According to an ML model of a learned potential, amorphous Ge23Ga20S57 has a ρ of 3.35 g cm⁻³.

At the ML-r2SCAN, quasi-harmonic to first order level, Mg<sub>7</sub>ZnP<sub>16</sub> (space group P1) shows an α<sub>V</sub>/3 at 300 K (r2SCAN) of 5.8 10⁻⁶/K.